| Formula | Functional | Schottky barrier to the conduction band [eV] |
|---|---|---|
| Cr(110) coating on Hf-terminated SrHfO₃(010) | ML-r2SCAN+rVV10 with HSE06 band edges | 1.89 |
| Ir(111) on SrSnO3(001) (orthorhombic perovskite structure) | ML-r2SCAN+rVV10 with HSE06 band edges | 0.73 |
| CuZn(110) on LaOCl(001) (matlockite structure) | ML-r2SCAN+rVV10 with HSE06 band edges | 2.13 |
| Pt₃Sn(111) coating on LiF(110) | ML-r2SCAN+rVV10 with HSE06 band edges | 6.30 |
| Bi(0001) coating on baddeleyite-type ZrO₂(1̄11) | ML-r2SCAN+rVV10 with HSE06 band edges | 1.51 |
| Rh(111) coating on Na₂O(111) | ML-r2SCAN+rVV10 with HSE06 band edges | 2.58 |
| Pt(001) coating on diamond-type C(110) | ML-r2SCAN+rVV10 with HSE06 band edges | 3.99 |
| Pb(111) coating on LaOCl(001) | ML-r2SCAN+rVV10 with HSE06 band edges | 1.47 |
| Sn(100) coating on CdF₂(111) | ML-r2SCAN+rVV10 with HSE06 band edges | 0.28 |
| Bi(0001) coating on Al-terminated LiAlO₂(101) | ML-r2SCAN+rVV10 with HSE06 band edges | 3.04 |
| Au(111) coating on BiOCl(001) | ML-r2SCAN+rVV10 with HSE06 band edges | 0.37 |
| Ce(111) coating on CaTiO₃(001) | ML-r2SCAN+rVV10 with HSE06 band edges | -0.01 |